Estimated by a model fitted to DFT

## gallium arsenide GaAs, Te hopping between interstitial positions, q=0
ML-estimated HSE06 results
migration barrier: 0.96 eV

## monoclinic HfO2 (P2_1/c, No. 14), vanadium hopping between interstitial positions, q=+5
ML-HSE06 results
migration barrier: 2.2 eV

## bixbyite Sc2O3 (Ia-3, No. 206), Ni hopping between interstitial positions, q=+1
ML-predicted HSE06 results
migration barrier: 1.01 eV

## hexagonal BN (P6_3/mmc, No. 194), Cu hopping between interstitial positions, q=-1
ML-estimated r2SCAN results
migration barrier: 0.12 eV

## zinc-blende BAs (F-43m, No. 216), Ge hopping between interstitial positions, q=+2
estimated r2SCAN results
migration barrier: 1.82 eV

## bulk 2H-WSe2 (P6_3/mmc, No. 194), Ca hopping between interstitial positions, q=+2
estimated r2SCAN results
migration barrier: 1.47 eV

## ordered zinc-blende In0.5Ga0.5As (P-4m2, No. 115), Co hopping between interstitial positions, q=0
ML-r2SCAN results
migration barrier: 0.29 eV

## diamond-cubic C (Fd-3m, No. 227), W hopping between interstitial positions, q=+2
estimated r2SCAN results
migration barrier: 3.17 eV

## 4H-SiC (P6_3mc, No. 186), Ta hopping between interstitial positions, q=+4
surrogate HSE06 results
migration barrier: 2.14 eV

## zinc telluride ZnTe, diffusion of Te-site O via Te vacancies, q=+2
surrogate r2SCAN results
migration barrier: 1.53 eV

## tetragonal ZrO2 (P4_2/nmc, No. 137), vanadium hopping between interstitial positions, q=+3
surrogate HSE06 results
migration barrier: 2.14 eV

## Ge, Ni hopping between interstitial positions, q=+1
surrogate r2SCAN results
migration barrier: 0.12 eV

## rutile SnO2 (P4_2/mnm, No. 136), Zr hopping between interstitial positions, q=+3
estimated HSE06 results
migration barrier: 1.34 eV